Values estimated by a neural network for known or invented materials (not calculations).

Q: What does ML-HSE06 + SOC give for a Ga0.5In0.5P/Ga0.75Al0.25Sb heterostructure grown on GaSb(001) (remark: this method failed a lab check)?
A: The valence band discontinuity ΔEv (positive if higher in In0.5Ga0.5P) is -0.53 eV.

Q: What does ML-DFT (r2SCAN) give for BaZnAs2O5 (Cmcm)?
A: The electron effective mass m* is 1.04 m_e.

Q: What does ML-r2SCAN+U give for CaMoTl2O6 (C2/c)?
A: The electron effective mass m* is 1.23 m_e.

Q: What does ML-DD-RSH-CAM give for the point defect Ba_Au in AuAsS4 (Pmn21) (remark: further charges may be stable)?
A: The charge-state transition level (+1/0) referenced to the VBM is 0.86 eV.

Task: estimate the ML-r2SCAN with hybrid band edges result for amorphous CaO on SiGe3 (remark: a learned potential made the glass; this method failed a lab check).
Answer: ΔEc (CaO minus SiGe3) 1.70 eV

Task: estimate the ML-DFT (r2SCAN) result for Al2PI2Cl (I-42d).
Answer: bulk elastic modulus 17.8 GPa

Task: estimate the ML-DFT (r2SCAN) result for LaNiCN (P4/nmm).
Answer: electron-phonon resistivity at 300 K 32.1 μΩ·cm

Task: estimate the ML-r2SCAN+rVV10 result for Al(111) on C-ended WC(0001) (tungsten carbide structure) (remark: this method failed a lab check).
Answer: ideal work of separation (W_sep) 5.02 J/m^2

Task: estimate the ML-r2SCAN+rVV10 with HSE06 band edges result for hexagonal Ti2GaC(0001) on a cubic MgAl2O4(111) substrate (remark: this method failed a lab check).
Answer: electron injection barrier 1.79 eV

Task: estimate the ML-r2SCAN with HSE06's shift result for a-Sb0.05Te0.22Se0.73 (remark: a learned potential made the glass; this method failed a lab check).
Answer: estimated optical band gap (Tauc) 1.00 eV

Q: What does ML-hybrid DFT (HSE06) give for Sb on Sn's site in SnGeO4 (Cmmm) (remark: further charges may be stable)?
A: The charge-state transition level (+1/0) referenced to the VBM is 3.00 eV.

Q: What does ML-hybrid DFT (HSE06) give for interstitial N in GaIn3N4 (Cm) (remark: further charges may be stable)?
A: The charge-state transition level (0/-1) referenced to the VBM is 1.43 eV.

Q: What does ML-DFT (r2SCAN) give for a (0001)-oriented Tm2O2CN2 surface (P-3m1) (from the bulk band edges) (remark: 4f levels left out)?
A: The valence band maximum below the vacuum level is 6.25 eV.

Q: What does ML-r2SCAN+rVV10 give for DyKPo2 (R-3m)?
A: The electron effective mass m* is 0.46 m_e.

Task: estimate the ML-DFT (r2SCAN) result for amorphous zirconium yttrium oxynitride (Y/(Zr+Y) = 0.42, N/(N+O) = 0.1) (remark: a learned potential made the glass).
Answer: εs 22.6

Task: estimate the ML-r2SCAN+rVV10 result for a-Te0.73Ti0.2Ge0.04La0.03O1.98 (remark: a learned potential made the glass).
Answer: energy of formation -1.62 eV/atom

Task: estimate the ML-DFT (r2SCAN) result for the NbRh/Si(111) interface.
Answer: areal energy density of the interface -0.69 J/m^2

Q: What does ML-r2SCAN+rVV10 with HSE06 band edges give for the point defect N_Se in Sr2Ge2Se5 (P21/c) (remark: further charges may be stable)?
A: The charge-state transition level (+1/0) referenced to the VBM is 0.37 eV.

Q: What does ML-HSE06 + SOC give for an AlAs/Al0.8125Ga0.1875As0.875P0.125 heterostructure grown on GaAs(110) (remark: this method failed a lab check)?
A: The conduction band discontinuity ΔEc (positive if higher in Al0.8125Ga0.1875As0.875P0.125) is 0.07 eV.

Task: estimate the ML-DFT (r2SCAN) result for the largely disordered CaTi/a-ZrO2 interface (remark: a learned potential made the glass; this method failed a lab check).
Answer: Φm,eff 3.52 eV

Q: What does ML-r2SCAN with hybrid band edges give for 4H-SiC with an a-Ba0.5Lu0.5O1.71N0.19 overlayer (remark: a learned potential made the glass; this method failed a lab check)?
A: The ΔEc (Ba0.5Lu0.5O1.71N0.19 minus 4H-SiC) is 0.10 eV.

Task: estimate the ML-r2SCAN+rVV10 result for monolayer ZrS2 on ZrSiTe.
Answer: unrelaxed work of adhesion 0.26 J/m^2

Q: What does ML-DFT (r2SCAN) give for the point defect v_O^× in MnMgCa3Ba3O8 (R-3c) (O-rich)?
A: The ΔEf is 6.32 eV.

Q: What does ML-DFT (r2SCAN) give for Sc3CS2 (Immm)?
A: The bulk elastic modulus is 119 GPa.